Machine-learning estimates, not calculations

Task: estimate the estimated r2SCAN meta-GGA result for vacancy-mediated selenium diffusion on the tellurium sublattice in ZnTe (zinc telluride) (neutral charge state).
Answer: migration barrier 2.01 eV

Q: What does ML-predicted HSE06 hybrid DFT give for Sb on Mo's site next to interstitial Co in 2H-MoS2 (space group P63/mmc)?
A: The binding energy (positive if they attract) (Sb_Mo(-1) + Co_i(+1) → Sb_Mo–Co_i(0)) is 0.48 eV.

Q: What does estimated HSE06 hybrid DFT give for C(Al)–Ga(La) in rhombohedral lanthanum aluminium oxide (space group No. 167) (remark: shallow levels aren't counted)?
A: The transition level above valence band (+2/+1) is 0.59 eV.

Q: What does ML-HSE06 hybrid DFT give for Ca(In)–Crᵢ in bixbyite diindium trioxide (remark: shallow levels aren't counted)?
A: The transition level above valence band (+1/0) is 2.55 eV.

Q: What does ML-r2SCAN meta-GGA give for Sr migration by the vacancy mechanism in Ga2O3 (space group C2/m) (β-phase, on Ga's site, paired with a vacancy of Ga, charge -4)?
A: The migration barrier is 2.34 eV.

Q: What does estimated HSE06 hybrid DFT give for Li on Al's site next to interstitial Be in α-Al2O3 (space group R-3c)?
A: The binding energy (positive if they attract) (Fermi level at the conduction band's bottom) is 0.35 eV.

Q: What does surrogate HSE06 hybrid DFT give for vacancy-mediated gold diffusion on the germanium sublattice in Ge (germanium) (1+ charge state)?
A: The migration barrier is 0.95 eV.

Task: estimate the surrogate HSE06 hybrid DFT result for Ga on P's site next to interstitial O in zinc-blende InP (space group F-43m).
Answer: binding energy (positive if they attract) (Ga_P(+1) + O_i(0) → Ga_P–O_i(+1)) 0.51 eV

Task: estimate the estimated HSE06 hybrid DFT result for Al(Si)–Ge(C) in 3C-carborundum (remark: shallow levels aren't counted).
Answer: transition level below conduction band (0/-1) 0.93 eV

Q: What does ML-predicted r2SCAN meta-GGA give for Au migration by the interstitial mechanism in LiTaO3 (space group R3c) (rhombohedral, charge +2)?
A: The migration barrier is 1.56 eV.

Q: What does ML-predicted r2SCAN meta-GGA give for Scᵢ migration in Si (elemental silicon) (3+ charge state)?
A: The migration barrier is 1.56 eV.

Task: estimate the surrogate HSE06 hybrid DFT result for Cᵢ–Niᵢ in alpha-calcium difluoride.
Answer: binding energy (positive if they attract) (C_i(0) + Ni_i(0) → C_i–Ni_i(0)) 1.01 eV